Estimates from a network trained on simulations (not first-principles results)

[ML-HSE06 hybrid DFT] Li3Ra2TaN4(001) (C2/c, monoclinic), from the bulk band edges: ionization energy = 2.90 eV
[ML-r2SCAN meta-GGA] Zr2Ti2Ge4IrPb3O21 (C2): hole mass = 7.3 m_e
[ML-r2SCAN meta-GGA] LiMg2SbP (Cmcm, orthorhombic): bulk modulus = 44.1 GPa
[ML-HSE06+SOC] Al0.8125Ga0.1875As0.25P0.75/AlP heterojunction, pseudomorphic on GaAs(001) (remark: this method failed a lab check): hole barrier from the first layer into the second = 0.22 eV
[ML-r2SCAN+rVV10 with HSE06 band edges] trigonal Ag2BaS2 (0001) on a trigonal SiO2 (10-10) substrate: valence offset (film less substrate) = 2.78 eV
[ML-r2SCAN+rVV10] PdS5F26 (P-1, triclinic) (remark: without LO-TO splitting): top optical phonon = 974 cm-1
[ML-r2SCAN+U] Ni2HfO5 (Pnnm, orthorhombic) (remark: without LO-TO splitting): top optical phonon = 783 cm-1
[ML-r2SCAN meta-GGA] PtInSb (P4/m): predicted band gap = 0.00 eV
[ML-r2SCAN meta-GGA] Mg3Mo2Al18 (Fd-3m, cubic): mean linear thermal expansion at 300 K = 12.9 ppm/K
[ML-r2SCAN meta-GGA] amorphous Si57Tb27Al16 oxynitride with 6% N (remark: a learned potential made the glass): formation energy = -2.97 eV/atom
[ML-r2SCAN meta-GGA] ordered Sc2Te0.5Se0.5(100) (P21/m, monoclinic): adsorption energy of S by r2SCAN = -3.88 eV
[ML-r2SCAN meta-GGA] FeCoGa6(113) (P4/mmm, tetragonal): work function = 4.40 eV
[ML-r2SCAN+rVV10] Np2H2Br3Cl (P3m1, trigonal): hole mass = 23.9 m_e
[ML-r2SCAN meta-GGA] O in Cu at 500 K: free energy of segregation to grain boundaries = -0.87 eV
[ML-r2SCAN meta-GGA] Nb2Se contact on GaN (10-10): interface energy = 0.99 J/m²
[ML-r2SCAN+rVV10] Hf5GeSe4 (Immm, orthorhombic): predicted band gap = 0.00 eV
[ML-r2SCAN+rVV10 with HSE06 band edges] aluminum vanadate (Cmcm, orthorhombic), Vac_O (remark: further charges may be stable): transition level above valence band (+1/0) = 3.52 eV
[ML-DFT (PBEsol)] Sc8As4Te3 (C2/m, monoclinic): predicted band gap = 0.00 eV
[ML-r2SCAN+U and HSE06] TlVTeO6 (Cc, monoclinic): electronic permittivity = 4.65
[ML-r2SCAN+rVV10] LaY6As8 (Fm-3m, cubic): energy of formation = -1.60 eV/atom
[an ML model of a learned potential] amorphous Ge32Ga7As10S34Te17: density = 4.16 g/cm³
[ML-r2SCAN meta-GGA] CaLaMg2Au4 (P4/mmm, tetragonal): predicted band gap = 0.00 eV
[ML-r2SCAN+rVV10] film of orthorhombic Cu3Al (100) on monoclinic As2Te3 (001) (remark: this method failed a lab check): work of separation = 1.13 J/m²
[an ML model of a dielectric-dependent hybrid+SOC] AgTaO3/SrZrO3 heterojunction, pseudomorphic on SrTiO3(001) (remark: this method failed a lab check): hole barrier from the first layer into the second = 1.05 eV
[ML-r2SCAN+rVV10] P63/mmc MoSe2(0001) on P21/c TaON(111) (remark: this method failed a lab check): work of separation = 0.42 J/m²
[ML-r2SCAN+rVV10] Si2O3S(11-1) (Cm, monoclinic): surface energy = 1.13 J/m2
[ML-r2SCAN meta-GGA] LaNiB3O7 (P6522): hole mass = 8.2 m_e
[ML-r2SCAN+rVV10] corundum-structured In2O3 (0001) covered by Ta (110) (remark: this method failed a lab check): work of separation = 2.83 J/m²
[ML-r2SCAN meta-GGA] CrPd6Cu5 (Cmmm, orthorhombic): energy of formation = -0.13 eV/atom
[ML-r2SCAN+rVV10] amorphous Sb48Ga26Al26 oxide (remark: a learned potential made the glass): Young's modulus = 113 GPa
[ML-r2SCAN with hybrid band edges] InAs channel with a Ta0.8La0.2O2.3 dielectric (remark: a learned potential made the glass; this method failed a lab check): electron barrier = 2.82 eV
[ML-r2SCAN+rVV10] LiCdInSe3 (C2/c, monoclinic): predicted band gap = 1.53 eV